GeBr2F2 (Immm)
functional: ML-r²SCAN+rVV10 shifted to the HSE06 gap
nc(589 nm): 1.69

CrV₂MoO₆ (#146)
functional: ML-r²SCAN+U shifted to the HSE06 gap
nc(589 nm): 2.70

KTc(SO4)2 (R-3)
functional: ML-r²SCAN shifted to the HSE06 gap
nc(589 nm): 1.79

CsLaPo₂ (#166)
functional: ML-r²SCAN shifted to the HSE06 gap + spin-orbit coupling
nc(589 nm): 2.99

Sr₂MnCoO₂Se₂ (#6)
functional: ML-r²SCAN shifted to the HSE06 gap
nc(589 nm): 2.23

Sc₂ZrN₂Se₂ (#139)
functional: ML-r²SCAN shifted to the HSE06 gap
nc(589 nm): 3.39

FrHMg (#38)
functional: ML-r²SCAN+rVV10 shifted to the HSE06 gap
nc(589 nm): 2.51

RaCdSc₄Cu₂O₁₀ (#26)
functional: ML-r²SCAN shifted to the HSE06 gap
nc(589 nm): 2.10

CuCrO4 (C2/c)
functional: ML-r²SCAN shifted to the HSE06 gap
nc(589 nm): 2.24

Tl₅AtCl₄ (#12)
functional: ML-r²SCAN+rVV10 shifted to the HSE06 gap
nc(589 nm): 2.43

ErTaON₂ (#14)
functional: ML-r²SCAN shifted to the HSE06 gap
nc(589 nm): 2.82

barium fluoride (#189)
functional: ML-r²SCAN shifted to the HSE06 gap
nc(589 nm): 1.56

RbLi₂BiCl₆ (#148)
functional: ML-r²SCAN shifted to the HSE06 gap + spin-orbit coupling
nc(589 nm): 1.81

AlTiVO₆ (#102)
functional: ML-r²SCAN shifted to the HSE06 gap
nc(589 nm): 2.87

NaNd(SO₄)₂ (#2)
functional: ML-r²SCAN shifted to the HSE06 gap
nc(589 nm): 1.67

BiWO₄Cl (#129)
functional: ML-r²SCAN+U+rVV10 shifted to the HSE06 gap
nc(589 nm): 2.24

NaMgP2Te5 (Cmcm)
functional: ML-r²SCAN shifted to the HSE06 gap
nc(589 nm): 3.54

LiCoTe2 (P-3m1)
functional: ML-r²SCAN shifted to the HSE06 gap
nc(589 nm): 3.82

PaBr₄Cl (#87)
functional: ML-r²SCAN+rVV10 shifted to the HSE06 gap
nc(589 nm): 2.08

tin monoxide (#19)
functional: ML-r²SCAN shifted to the HSE06 gap
nc(589 nm): 2.94

LaNO₄ (#141)
functional: ML-r²SCAN shifted to the HSE06 gap
nc(589 nm): 1.81

SrGeSiO₄ (#19)
functional: ML-r²SCAN shifted to the HSE06 gap
nc(589 nm): 1.85

LiBiUMoO₈ (#5)
functional: ML-r²SCAN shifted to the HSE06 gap + spin-orbit coupling
nc(589 nm): 2.30

CsYGa₂Cl₆ (#44)
functional: ML-r²SCAN+rVV10 shifted to the HSE06 gap
nc(589 nm): 1.88

InGaS₃ (#159)
functional: ML-r²SCAN+rVV10 shifted to the HSE06 gap
nc(589 nm): 2.58

Dion–Jacobson layered perovskite CsBiNb₂O₇
functional: ML-r²SCAN shifted to the HSE06 gap
nc(589 nm): 2.19

GaTiW₂O₆ (#146)
functional: ML-r²SCAN+U shifted to the HSE06 gap
nc(589 nm): 3.08

Cs₂OsO₂N₄ (#139)
functional: ML-r²SCAN+rVV10 shifted to the HSE06 gap
nc(589 nm): 2.04

MgCdBi4Te8 (C2/m)
functional: ML-r²SCAN+rVV10 shifted to the HSE06 gap
nc(589 nm): 6.25

Cs₃GaH₂₆N₁₀ (#64)
functional: ML-r²SCAN+rVV10 shifted to the HSE06 gap
nc(589 nm): 1.66

Na₂AgAuO₄ (#10)
functional: ML-r²SCAN shifted to the HSE06 gap
nc(589 nm): 2.45

Cs₄K₂Al₃GaSb₄As₂ (#2)
functional: ML-r²SCAN+rVV10 shifted to the HSE06 gap
nc(589 nm): 3.33